Within ML-r2SCAN, BaTaNbO6 (space group P-31c) is found to have a hole polaron stabilization energy of 263 meV.